Approximate values from a learned model for materials that may not exist (not first-principles results)

We ran ML-HSE06 on Nb on Hf's site in Mg2HfO4 (C2/m) (remark: further charges may be stable) and found that its E(0/+1) - E_VBM is 3.40 eV.
When the point defect Ga(Cd) in As4CdGa4S (R3m, No. 160) is calculated with ML-HSE06 (remark: further charges may be stable), the E(0/+1) - E_VBM is 1.26 eV.
We ran ML-HSE06 on the point defect V(O) in Ba8Dy4O24PTa3 (P2_1, No. 4) (remark: further charges may be stable; 4f levels left out) and found that its E(0/+1) - E_VBM is 4.32 eV.
We ran ML-r2SCAN with HSE06 band edges on the point defect N(O) in AlCa2O4 (I4_1/a, No. 88) (remark: further charges may be stable) and found that its E(0/+1) - E_VBM is 1.38 eV.